Estimates for ideal, clean interfaces

When orthorhombic Mo2C(101) grown on tetragonal YVO4(100) is calculated with ML-estimated r2SCAN+rVV10 (remark: this method failed a lab check: work of separation), the interfacial work of separation is 1.6 J m⁻².
We ran ML-estimated r2SCAN+rVV10 on rhombohedral Pt2Te3(0001) grown on rhombohedral Pt3Te4(0001) and found that its interfacial work of separation is 0.6 J m⁻².